A fitted model's guesses for materials that may not exist.

Calculations on Rb$_{2}$SeCl$_{6}$ [Fm$\bar{3}$m] with ML-r²SCAN+rVV10 yield a bulk modulus of 18.4 GPa.

With ML-r2SCAN meta-GGA, we obtain for LaPrYScB$_{24}$ [P4/mmm] a bulk modulus of 184 GPa.

With ML-r2SCAN meta-GGA, we obtain for YRh5Si2 [Immm] a bulk modulus of 189 GPa.

With ML-r2SCAN meta-GGA, we obtain for GdNi$_{4}$BMo [P3m1] a bulk modulus of 181 GPa.

With ML-r2SCAN meta-GGA, we obtain for La3Nd9Y3In3Au2 [P-3m1] a bulk modulus of 44.4 GPa.

Calculations on Ti2AlZnC [P-43n] with ML-DFT (PBEsol) yield a bulk modulus of 148 GPa.

With ML-r2SCAN meta-GGA, we obtain for YCu$_{2}$Zn [P6$_{3}$/mmc] a bulk modulus of 90 GPa.

With ML-r2SCAN meta-GGA, we obtain for Sc$_{4}$AuSeS$_{2}$ [P2/m] a bulk modulus of 93 GPa.